Rough figures, taken from calculations and perturbed at random

Calculations on the H_i defect in the first coordination shell of the Y-on-Hf substitution in monoclinic HfO2 with approximate HSE06 yield a binding energy (positive if they attract) (between neutral defects) of 5.71 eV.